Machine-learning estimates, not calculations

1. monoclinic HfO2, nearest-neighbour configuration of the Nb-on-Hf substitution and the F-on-O substitution: estimated HSE06 stabilization energy of the pair in F_O(+1) + Nb_Hf(+1) → F_O–Nb_Hf(+2) -0.31 eV
2. 4H-SiC (P63mc), complex of Bi on the C site and a Cr atom at an interstitial site: ML-estimated HSE06 binding energy (positive if they attract) (Bi_C(+1) + Cr_i(+1) → Bi_C–Cr_i(+2)) -0.1 eV